Machine-learning estimates, not calculations

Crystal; Functional; Remark; Work of separation [J/m²]
hexagonal Nb3S4(11-20)/orthorhombic RuSb2(010); ML-estimated r2SCAN+rVV10; this method failed a lab check: work of separation; 0.86
hexagonal Nb2AlC(0001)/B2 ErMg(100); ML-estimated r2SCAN+rVV10; -; 3.15
R-3m MgCN2(01-12) on Pnnm OsAs2(010); ML-estimated r2SCAN+rVV10; -; 0.39
B2 TiRe(111)/cubic NaF(100); ML-estimated r2SCAN+rVV10; this method failed a lab check: work of separation; 0.7
α2-Ti3Al(0001)/fluorite-type NiSi2(111); ML-estimated r2SCAN+rVV10; -; 3.48
orthorhombic KAuO2(011)/zircon-type HfSiO4(101); ML-estimated r2SCAN+rVV10; -; 0.99
P6322 Ni3N(10-11) on Pm-3m RuAl(100); ML-estimated r2SCAN+rVV10; -; 4.99
MAX-phase Zr2InN(10-10)/orthorhombic W2C(010); ML-estimated r2SCAN+rVV10; -; 3
hexagonal SrPd5(0001)/tetragonal CuGaS2(103); ML-estimated r2SCAN+rVV10; this method failed a lab check: work of separation; 2.04
Al-terminated V2AlC(0001) (211 MAX type) covered by Al(111); ML-estimated r2SCAN+rVV10; this method has passed no lab check, and failed one on pairs that react; 2.26
tetragonal ZrS(001)/orthorhombic BiInO3(110); ML-estimated r2SCAN+rVV10; this method failed a lab check: work of separation; 0.87
trigonal SrSb2O6(10-12)/orthorhombic Bi2GeO5(100); ML-estimated r2SCAN+rVV10; -; 1.75
CsCl-type NdHg(111)/trigonal HfTe2(0001); ML-estimated r2SCAN+rVV10; -; 1.22
D03 Fe3Si(111)/trigonal MgI2(0001); ML-estimated r2SCAN+rVV10; this method failed a lab check: work of separation; 0.31
Mo5Si3(101) (W5Si3 type) covered by CuAu(101); ML-estimated r2SCAN+rVV10; this method has passed no lab check, and failed one on pairs that react; 3.07
fcc Th(111)/trigonal GaPO4(0001); ML-estimated r2SCAN+rVV10; this method failed a lab check: work of separation; 2.85
hexagonal NbSe2(0001)/hexagonal AlN(10-10); ML-estimated r2SCAN+rVV10; this method failed a lab check: work of separation; 0.76
cubic KCl(110)/orthorhombic SnS(100); ML-estimated r2SCAN+rVV10; -; 0.26
fcc Co(100)/orthorhombic BaNb2O6(010); ML-estimated r2SCAN+rVV10; this method failed a lab check: work of separation; 0.8
Fm-3m KCl(110) on F-43m CuCl(110); ML-estimated r2SCAN+rVV10; -; 0.31
Si-terminated La2SiO5(010) (X1 oxyorthosilicate type) covered by Be(0001); ML-estimated r2SCAN+rVV10; this method failed a lab check: a work of adhesion's change between two substrates; 0.77
Fm-3m Mg2Sn(111) on P212121 BeO2H2(101); ML-estimated r2SCAN+rVV10; -; 0.68
fcc Pt(110)/α-SrTa2O6(100); ML-estimated r2SCAN+rVV10; this method failed a lab check: work of separation; 1.49
rock-salt NdTe(100)/cubic ThN(111); ML-estimated r2SCAN+rVV10; -; 1.68